Estimated by a model fitted to DFT

Compound & Space group & Case & Method & Result \\
\hline
wurtzite zinc(II) oxide & - & Si substitutional on O adjacent to a Ge substitutional on Zn (Si$_{\mathrm{O}}$–Ge$_{\mathrm{Zn}}$) & ML-HSE06 hybrid DFT & pairing energy for Ge$_{\mathrm{Zn}}$ (q = +2) + Si$_{\mathrm{O}}$ (q = +2) -> (Ge$_{\mathrm{Zn}}$–Si$_{\mathrm{O}}$) (q = +4) (energy released on pairing) -0.94 eV \\
rutile germanium oxide & - & Cr interstitial adjacent to a Cr interstitial (Cr$_{\mathrm{i}}$–Cr$_{\mathrm{i}}$) & ML-predicted HSE06 hybrid DFT & pairing energy for Cr$_{\mathrm{i}}$ (q = +1) + Cr$_{\mathrm{i}}$ (q = +2) -> (Cr$_{\mathrm{i}}$–Cr$_{\mathrm{i}}$) (q = +3) (energy released on pairing) 0.22 eV \\
monoclinic hafnium dioxide & - & native Hf interstitial adjacent to a Mn substitutional on Hf (Hf$_{\mathrm{i}}$–Mn$_{\mathrm{Hf}}$) & surrogate HSE06 hybrid DFT & pairing energy for Mn$_{\mathrm{Hf}}$ (q = -2) + Hf$_{\mathrm{i}}$ (q = +1) -> (Mn$_{\mathrm{Hf}}$–Hf$_{\mathrm{i}}$) (q = -1) (energy released on pairing) 2.51 eV \\
quartz (silicon dioxide) & P3$_{2}$21 & Zn substitutional on Si adjacent to a Hf substitutional on Si (Zn$_{\mathrm{Si}}$–Hf$_{\mathrm{Si}}$) & ML-predicted HSE06 hybrid DFT & pairing energy for neutral defects (energy released on pairing) 1.03 eV \\
4H-carborundum & P6$_{3}$mc & Sc substitutional on C adjacent to an As substitutional on Si (Sc$_{\mathrm{C}}$–As$_{\mathrm{Si}}$) & estimated HSE06 hybrid DFT & pairing energy for As$_{\mathrm{Si}}$ (q = +1) + Sc$_{\mathrm{C}}$ (q = +2) -> (As$_{\mathrm{Si}}$–Sc$_{\mathrm{C}}$) (q = +3) (energy released on pairing) -0.17 eV \\
tungstenite (tungsten disulphide) & P6$_{3}$/mmc & missing W atom adjacent to an Al substitutional on W (v$_{\mathrm{W}}$–Al$_{\mathrm{W}}$) & ML-predicted HSE06 hybrid DFT & pairing energy for Al$_{\mathrm{W}}$ (q = -1) + v$_{\mathrm{W}}$ (q = 0) -> (Al$_{\mathrm{W}}$–v$_{\mathrm{W}}$) (q = -1) (energy released on pairing) 1.03 eV \\
hafnium zirconate & Pc & native O interstitial adjacent to a Co interstitial (O$_{\mathrm{i}}$–Co$_{\mathrm{i}}$), ordered alloy structure & ML-predicted HSE06 hybrid DFT & pairing energy for neutral defects (energy released on pairing) 3.41 eV \\
monoclinic zirconium oxide & P2$_{1}$/c & Nb substitutional on Zr adjacent to a Be substitutional on Zr (Nb$_{\mathrm{Zr}}$–Be$_{\mathrm{Zr}}$) & ML-estimated HSE06 hybrid DFT & pairing energy for Be$_{\mathrm{Zr}}$ (q = +1) + Nb$_{\mathrm{Zr}}$ (q = +1) -> (Be$_{\mathrm{Zr}}$–Nb$_{\mathrm{Zr}}$) (q = +2) (energy released on pairing) 0.13 eV \\
α-gallium(III) nitride & - & Zn substitutional on Ga adjacent to a Ta substitutional on Ga (Zn$_{\mathrm{Ga}}$–Ta$_{\mathrm{Ga}}$) & ML-HSE06 hybrid DFT & pairing energy for Fermi energy at mid-gap (energy released on pairing) 1.08 eV \\
hafnon (hafnium orthosilicate) & - & N interstitial adjacent to a H interstitial (N$_{\mathrm{i}}$–H$_{\mathrm{i}}$) & ML-estimated HSE06 hybrid DFT & pairing energy for H$_{\mathrm{i}}$ (q = +1) + N$_{\mathrm{i}}$ (q = -1) -> (H$_{\mathrm{i}}$–N$_{\mathrm{i}}$) (q = 0) (energy released on pairing) 1.84 eV \\
w-aluminium nitride & - & Te substitutional on N adjacent to a Cl substitutional on N (Te$_{\mathrm{N}}$–Cl$_{\mathrm{N}}$) & ML-estimated HSE06 hybrid DFT & pairing energy for Cl$_{\mathrm{N}}$ (q = 0) + Te$_{\mathrm{N}}$ (q = +1) -> (Cl$_{\mathrm{N}}$–Te$_{\mathrm{N}}$) (q = +1) (energy released on pairing) 0.44 eV \\
β-Ga2O3 & C2/m & Mo on Ga's site next to a vacancy of O & ML-predicted HSE06 hybrid DFT & pairing energy for Mo$_{\mathrm{Ga}}$ (q = 0) + v$_{\mathrm{O}}$ (q = 0) -> (Mo$_{\mathrm{Ga}}$–v$_{\mathrm{O}}$) (q = 0) (energy released on pairing) 0.4 eV \\
zinc-blende GaAs & F-43m & C on As's site next to interstitial Be & ML-estimated HSE06 hybrid DFT & pairing energy for Fermi energy at the conduction band edge (energy released on pairing) 0.55 eV \\
MgO & Fm-3m & Re on Mg's site next to Zn on Mg's site & ML-estimated HSE06 hybrid DFT & pairing energy for Re$_{\mathrm{Mg}}$ (q = 0) + Zn$_{\mathrm{Mg}}$ (q = 0) -> (Re$_{\mathrm{Mg}}$–Zn$_{\mathrm{Mg}}$) (q = 0) (energy released on pairing) 0.26 eV \\
beta-trisilicon tetranitride & P6$_{3}$/m & Fe substitutional on Si adjacent to a C substitutional on Si (Fe$_{\mathrm{Si}}$–C$_{\mathrm{Si}}$) & estimated HSE06 hybrid DFT & pairing energy for C$_{\mathrm{Si}}$ (q = -2) + Fe$_{\mathrm{Si}}$ (q = -2) -> (C$_{\mathrm{Si}}$–Fe$_{\mathrm{Si}}$) (q = -4) (energy released on pairing) -0.62 eV \\
θ-aluminium oxide & C2/m & Ga substitutional on O adjacent to a Ca substitutional on Al (Ga$_{\mathrm{O}}$–Ca$_{\mathrm{Al}}$) & ML-estimated HSE06 hybrid DFT & pairing energy for Ca$_{\mathrm{Al}}$ (q = -1) + Ga$_{\mathrm{O}}$ (q = +3) -> (Ca$_{\mathrm{Al}}$–Ga$_{\mathrm{O}}$) (q = +2) (energy released on pairing) 2.53 eV \\